## CdSnF₆ (space group R3̄), (0001) facet
ML-r2SCAN results
surface energy: 0.44 J m-2

## ZnBi₂GeO₆ (space group R3)
ML-HSE06 results
estimated band-gap energy: 4.10 eV

## BaPtSc4 (space group P-6m2), (11-22) surface
ML-r2SCAN results
surface energy: 0.78 J m-2

## BiSc₃Te₆ (space group Cm), Bi vacancy, in the growth that favours it most
ML-r²SCAN+rVV10 with HSE06 band edges results
remark: further charges may be stable
formation energy with the Fermi level at midgap: 0.07 eV